Approximate values: calculated results with some random noise added.

In this work, the binding energy (positive if they attract) (between neutral defects) for a nearest-neighbor V$_{Ga}$–Al$_{Ga}$ pair in β-Ga$_{2}$O$_{3}$ (C2/m) (remark: Al_Ga–v_Ga can rearrange into a lower defect; v_Ga can rearrange into a lower defect) at the approximate HSE06 level is -0.60 eV.
For Al incorporated on Ga or In sites at the In$_{0.5}$Ga$_{0.5}$P/GaAs(001) heterojunction interface (areal density 1.56 × 10¹⁴ cm⁻²), the segregation energy (from the interior of In0.5Ga0.5P) at the approximate HSE06 level of theory is 0.1 eV.
Turning to a nearest-neighbor V$_{Hf}$–F$_{O}$ pair in baddeleyite-type HfO$_{2}$ (remark: the host may rearrange around F_O–v_Hf(+1); the host may rearrange around F_O–v_Hf(0)), the approximate HSE06 transition level above valence band (+1/0) amounts to 1.26 eV.
For the InAlSb (In fraction 0.5625)/InGaSb (In fraction 0.125) heterojunction, (001) orientation, at the in-plane lattice constant of AlSb, the electron barrier from the first layer into the second expected from approximate HSE06 + SOC is about -0.5 eV.
The approximate dielectric-dependent hybrid + SOC data give the hole barrier from the first layer into the second for the CaZrO$_{3}$/Ba$_{0.5}$Ca$_{0.5}$HfO$_{3}$ heterojunction, (001) orientation, at the in-plane lattice constant of CaZrO$_{3}$ as -0.37 eV.
For a system consisting of Si$_{0.5}$Ge$_{0.5}$ on (111) Si with N substitution for either Ge or Si at the interface (areal density 1.95 × 10¹⁴ cm⁻²) (remark: another sort of site lies lower; the alloy is an ordered stand-in), the approximate r2SCAN segregation energy (from the interior of Si0.5Ge0.5) is -0.2 eV.
For P for Si in plane 3 (site 1, with 2 Ge and 2 Si as neighbours) at a contact of amorphous Ti0.50(Si,Ge)0.50 on Si0.5Ge0.5, sample 9, approximate HSE06 + SOC gives the segregation energy from the bulk as about -0.36 eV.
When the ThO$_{2}$(111) [Fm$\bar{3}$m]/Sc$_{2}$O$_{2}$S(0001) [P6$_{3}$/mmc] interface is treated with approximate r2SCAN+rVV10 with HSE06 band edges, the valence offset (film less substrate) is -0.96 eV.
The top of the highest hop in which the guest moves obtained with approximate HSE06 for vacancy-mediated Si diffusion on the In sublattice in bixbyite In$_{2}$O$_{3}$ (q = -2) is about 2.5 eV.
